Compound, Space group, Functional, Shear wave velocity [km s⁻¹]
tetragonal MgZr7Zn14Pt7, P4_2/m, ML-DFT (r2SCAN), 2.2
cubic MnAgZn2, Fm-3m, ML-DFT (r2SCAN), 2.0
triclinic Sn5GeIr5Pb, P-1, ML-DFT (r2SCAN), 2.1
orthorhombic SrScF5, Immm, ML-DFT (r2SCAN), 2.8
UP2S7, Fddd, ML-r2SCAN+rVV10, 1.8
tetragonal ScLi2, I4/mmm, ML-DFT (r2SCAN), 3.1
monoclinic Sr4La2TaTiSe8, P2/m, ML-r2SCAN+rVV10, 2.5
monoclinic GaFe2AgS5, P2_1, ML-r2SCAN+rVV10, 2.1
orthorhombic Ta4NbRu3, Pmmm, ML-DFT (r2SCAN), 2.7
Cd2Ag4SnGeTe8, P1, ML-r2SCAN+rVV10, 1.5
cubic Nd4InNi, F-43m, ML-DFT (r2SCAN), 1.6
monoclinic Eu4Ir7Pt, Cm, ML-DFT (r2SCAN), 1.9
CdGa2S4, I-4, ML-DFT (r2SCAN), 2.4
tetragonal ZrMgSn, I4/mmm, ML-DFT (r2SCAN), 2.9
hexagonal Rb2S, P6_3/mmc, ML-r2SCAN+rVV10, 1.7
orthorhombic PrAg2B2, Fddd, ML-DFT (r2SCAN), 2.3
hexagonal YPtTl, P-62m, ML-DFT (r2SCAN), 1.7
rhombohedral BaMn3FeF11, R3c, ML-DFT (r2SCAN), 2.4
tetragonal Y3NiCu2Al6, I-42m, ML-DFT (r2SCAN), 3.6
monoclinic W5Os2, C2/m, ML-DFT (r2SCAN), 2.8
orthorhombic Nb6Mo5Cr, Immm, ML-DFT (r2SCAN), 2.9
monoclinic RbBiO2, C2/c, ML-DFT (r2SCAN), 1.6
trigonal Sn3Te2Se, P-3m1, ML-r2SCAN+rVV10, 2.3
rhombohedral LiLu(CO3)2, R-3, ML-DFT (r2SCAN), 2.9